Output of a DFT surrogate for materials that may not exist.

[ML-DFT-r2SCAN] V2O3(SO4)2 (C2, #5), v_{O} (q = 0) center, O-rich conditions: formation energy E_f = 1.29 eV
[ML-DFT-r2SCAN] LaYRuPd (F-43m, #216), V_{La} (q = 0) center, La-rich conditions: formation energy E_f = 2.47 eV
[ML-DFT-r2SCAN] Cr2RhB2 (Pnnm, #58), V_{Cr} (q = 0) center, Cr-rich conditions: formation energy E_f = 2.05 eV
[ML-r2SCAN+rVV10] Ga2SiSe (I-42d, #122), V_{Se} (q = 0) center, Se-rich conditions: formation energy E_f = 3.63 eV
[ML-r2SCAN+rVV10] LiIn2Al2P3Te2 (I-4m2, #119), V_{Te} (q = 0) center, Te-rich conditions: formation energy E_f = 2.19 eV
[ML-DFT-r2SCAN] Sc3TiN3 (I-43m, #217), V_{N} (q = 0) center, N-rich conditions: formation energy E_f = 4.70 eV
[ML-DFT-r2SCAN] Ta2CAs (P6_3/mmc, #194), V_{C} (q = 0) center, C-rich conditions: formation energy E_f = 1.84 eV
[ML-DFT-r2SCAN] Ba3MoO6 (R3, #146), V_{O} (q = 0) center, O-rich conditions: formation energy E_f = 4.56 eV
[ML-DFT-r2SCAN] Zr2CSb (P6_3/mmc, #194), V_{Zr} (q = 0) center, Zr-rich conditions: formation energy E_f = 3.62 eV
[ML-DFT-r2SCAN] mercuric cyanamide (R-3m, #166), V_{C} (q = 0) center, C-rich conditions: formation energy E_f = 2.30 eV
[ML-DFT-r2SCAN] UIrGa (Pnma, #62), V_{Ga} (q = 0) center, Ga-rich conditions: formation energy E_f = 2.22 eV
[ML-r2SCAN+U] PbZr2SnO6 (Amm2), neutral O vacancy, O-rich: formation energy E_f = 5.29 eV
[ML-DFT-r2SCAN] PdCuIn2 (Fm-3m, #225), V_{Pd} (q = 0) center, Pd-rich conditions: formation energy E_f = 0.66 eV
[ML-DFT-r2SCAN] Hf2Mn3Ge (P6_3/mmc, #194), V_{Hf} (q = 0) center, Hf-rich conditions: formation energy E_f = 3.40 eV
[ML-DFT-r2SCAN] aluminium orthovanadate (C2/m, #12), v_{O} (q = 0) center, O-rich conditions: formation energy E_f = 3.41 eV
[ML-DFT-r2SCAN] Co3SnSi (Amm2, #38), V_{Co} (q = 0) center, Co-rich conditions: formation energy E_f = 0.30 eV